Machine-learning estimates, not calculations

Formula; Method; Remark; Result
LaNi₂(110) on Sr₃GeO(100); surrogate r2SCAN+rVV10; this method failed a lab check: work of separation; ideal work of separation (W_sep) 1.5 J/m2
Cu₂ZnSnSe₄(100) on UO₃(100); surrogate r2SCAN+rVV10; -; ideal work of separation (W_sep) 0.7 J/m2
Cmcm Pd3S(001) on Pm-3m RuAl(110); surrogate r2SCAN+rVV10; -; ideal work of separation (W_sep) 3.4 J/m2
P6/mmm ThNi2(0001) on Fm-3m KI(100); surrogate r2SCAN+rVV10; this method failed a lab check: work of separation; ideal work of separation (W_sep) 0.5 J/m2
VN(100) on BiInO₃(100); surrogate r2SCAN+rVV10; this method failed a lab check: work of separation; ideal work of separation (W_sep) 1.3 J/m2
Pm-3m NbRh3(100) on R-3m Ca2PI(10-14); surrogate r2SCAN+rVV10; this method failed a lab check: work of separation; ideal work of separation (W_sep) 1.9 J/m2
ScAl₃(110) on V₃Sb(110); surrogate r2SCAN+rVV10; -; ideal work of separation (W_sep) 4.6 J/m2
Ga₂Se₃(010) on Rb₂O(110); surrogate r2SCAN+rVV10; -; ideal work of separation (W_sep) 1.3 J/m2
CrB₄(101) on HoMg(110); surrogate r2SCAN+rVV10; -; ideal work of separation (W_sep) 3.3 J/m2
Ca(111) on NiSi(111) (MnP structure); surrogate r2SCAN+rVV10; this method has passed no lab check, and failed one on pairs that react; separation work 2.5 J/m2
interface between Mo(110) and BaO-terminated BaSnO₃(001) (cubic perovskite structure); surrogate r2SCAN+rVV10; this method failed a lab check: a work of adhesion's change between two substrates; separation work 1.1 J/m2
HgPo(110) on GeS(100); surrogate r2SCAN+rVV10; this method failed a lab check: work of separation; ideal work of separation (W_sep) 0.4 J/m2
AlSb(110) on Cu₂CdSnTe₄(001); surrogate r2SCAN+rVV10; -; ideal work of separation (W_sep) 0.4 J/m2
YCu₅(0001) on Ba₂ZnN₂(001); surrogate r2SCAN+rVV10; this method failed a lab check: work of separation; ideal work of separation (W_sep) 1.5 J/m2
C2/m CuAl(10-1) on P4/mbm YB4(110); surrogate r2SCAN+rVV10; -; ideal work of separation (W_sep) 3.4 J/m2
TaN(11-20) [P-62m] on Co₂FeAl(100); surrogate r2SCAN+rVV10; -; ideal work of separation (W_sep) 3.3 J/m2
I4/m Ti5Se4(110) on Pm-3m TmAu(100); surrogate r2SCAN+rVV10; -; ideal work of separation (W_sep) 1.9 J/m2
Ta₂Si(101) on AgScSe₂(10-12); surrogate r2SCAN+rVV10; this method failed a lab check: work of separation; ideal work of separation (W_sep) 2 J/m2
P6/mmm NbB2(10-11) on F-43m ZnS(110); surrogate r2SCAN+rVV10; this method failed a lab check: work of separation; ideal work of separation (W_sep) 0.9 J/m2
I4/mmm TiAl3(001) on I-42d CuInTe2(001); surrogate r2SCAN+rVV10; this method failed a lab check: work of separation; ideal work of separation (W_sep) 2 J/m2
LuIr₂(111) on Pt₂Si(101); surrogate r2SCAN+rVV10; -; ideal work of separation (W_sep) 3.5 J/m2
YZn(100) on SrSnO₃(010); surrogate r2SCAN+rVV10; this method failed a lab check: work of separation; ideal work of separation (W_sep) 4.6 J/m2
Ca₄As₂O(001) on Si₃Ge(110) [diamond structure (100)]; surrogate r2SCAN+rVV10; -; ideal work of separation (W_sep) 1 J/m2
NdS(100) on LuPO₄(110); surrogate r2SCAN+rVV10; this method failed a lab check: work of separation; ideal work of separation (W_sep) 0.8 J/m2